ML-DFT (r2SCAN) predicts that the (10$\bar{1}$4) face of dysprosium ferrite (space group R$\bar{3}$, no. 148) (from the bulk band edges) (remark: 4f levels left out) has an E$_{vac}$ − E$_{VBM}$ of 6.15 eV.

ML-GW (G0W0@r²SCAN) gives Mo$_{3}$MgS$_{4}$ (space group P$\bar{1}$, no. 2) a predicted bandgap of 1.78 eV.

ML-DFT (r2SCAN) gives UMgCa$_{2}$S$_{6}$ (space group P2$_{1}$/c, no. 14) a clamped-ion dielectric permittivity ε(∞) of 6.68.

ML-r²SCAN+rVV10 predicts that WNbSe$_{2}$S$_{2}$ (space group P$\bar{6}$m2, no. 187) has a plasma frequency of 1.64 eV.

ML-DFT (r2SCAN) gives Pd$_{3}$Cu$_{2}$Mg$_{4}$Se$_{3}$O$_{6}$ (space group P$\bar{6}$2m, no. 189) a resistivity ρ at 300 K of 37.6 μΩ·cm.

ML-r²SCANh predicts that ordered Sn$_{0.5}$Ge$_{0.5}$Se (space group Pmc2$_{1}$, no. 26) (remark: without LO-TO splitting) has an ω$_{max}$(Γ) of 225 cm^-1.

ML-DFT (r2SCAN) predicts that CaHf on amorphous SiO2 (remark: a learned potential made the glass; this method failed a lab check) has an effective workfunction Φ$_{eff}$ of 2.98 eV.

ML-r²SCAN+rVV10 gives bilayer NaSnPO3F(OH) (remark: this method failed a lab check) a work of adhesion (W$_{ad}$) of 0.565 J/m^2.

ML-r²SCAN+rVV10 gives Bi$_{29}$Y$_{12}$As$_{10}$ (space group P$\bar{6}$m2, no. 187) an E$_{f}$ of -0.60 eV/atom.

ML-DFT (r2SCAN) predicts that the (110) face of W$_{6}$ZrTl$_{8}$O$_{24}$ (space group Pbcn, no. 60) (from the bulk band edges) has an E$_{vac}$ − E$_{VBM}$ of 6.18 eV.

ML-DFT (r2SCAN) gives YS/diamond(110) a specific interfacial energy of 3.99 J/m^2.

ML-hybrid DFT (HSE06) predicts that La8GeSb3Te4 (space group R-3m) has a predicted bandgap of 0.00 eV.